Learned estimates of DFT results for possibly hypothetical materials (not calculations):

Task: estimate the ML-r²SCAN+rVV10 result for C24H20Br2Cl2O4 (P-1).
Answer: effective mass of electrons 6.6 m0

Task: estimate the ML-r²SCAN+rVV10 result for C11H14N2O3Pt (P-1).
Answer: effective mass of electrons 4.7 m0

Q: What does ML-r²SCAN+rVV10 give for Ba2ScGaS5 (Cmc21)?
A: The effective mass of electrons is 0.53 m0.

Task: estimate the ML-HSE06 with spin-orbit coupling where it matters, over all directions result for Li4Ge2TeS3 (Cmmm).
Answer: effective mass of electrons 0.246 m0

Task: estimate the ML-r²SCAN+U result for NaCuCrF6 (C2/c).
Answer: effective mass of electrons 25.4 m0

Q: What does ML-r²SCAN+U+rVV10 give for CoWSO6 (P21212)?
A: The effective mass of electrons is 4.7 m0.

Q: What does ML-r2SCAN give for In(SeO3)(OH) (P-1)?
A: The effective mass of electrons is 1.28 m0.

Q: What does ML-r2SCAN give for Ga3AsSe2O3 (P4/nmm)?
A: The effective mass of electrons is 0.28 m0.

Task: estimate the ML-r2SCAN result for GaCuIO6 (C2).
Answer: effective mass of electrons 5.0 m0

Q: What does ML-r²SCAN+U+rVV10 give for Ca3MnCl8 (R-3m)?
A: The effective mass of electrons is 1.71 m0.

Q: What does ML-r²SCAN+rVV10 give for Li3PaS4 (P2/c)?
A: The effective mass of electrons is 16.9 m0.

Q: What does ML-r²SCAN+rVV10 give for Ba15Te8Se2O7 (P2/c)?
A: The effective mass of electrons is 0.94 m0.

Q: What does ML-r²SCAN+rVV10 give for Gd(NO3)3 (P21/c)?
A: The effective mass of electrons is 5.2 m0.

Task: estimate the ML-r2SCAN result for RbGdTe2O8 (C2/c).
Answer: effective mass of electrons 0.57 m0

Task: estimate the ML-r²SCAN+rVV10 result for K4USnTe2Br8 (C2/m).
Answer: effective mass of electrons 15.5 m0

Q: What does ML-r²SCAN+rVV10 give for C2H2SbF3IN (P21/c)?
A: The effective mass of electrons is 4.3 m0.

Q: What does ML-r²SCAN+U+rVV10 give for C2H7MnO8As (P21/c)?
A: The effective mass of electrons is 3.9 m0.

Task: estimate the ML-r²SCAN+U result for ScBi3Fe4O12 (Pm).
Answer: effective mass of electrons 8.8 m0

Task: estimate the ML-r²SCAN+rVV10, without spin-orbit coupling, over all directions result for Sr2YF7 (Cm).
Answer: effective mass of electrons 0.64 m0

Task: estimate the ML-r2SCAN result for CsMg(BF4)3 (R3c).
Answer: effective mass of electrons 0.63 m0

Q: What does ML-r2SCAN give for GdTiTaO6 (P21/c)?
A: The effective mass of electrons is 7.4 m0.

Q: What does ML-r²SCAN+U give for Ni7CrO16 (P-3m1)?
A: The effective mass of electrons is 3.8 m0.

Q: What does ML-r²SCAN+rVV10 give for Cs4Co2SnGeTe8 (P63/m)?
A: The effective mass of electrons is 1.04 m0.

Q: What does ML-r²SCAN+rVV10 give for C4H5CdClP2O3 (P21/c)?
A: The effective mass of electrons is 2.10 m0.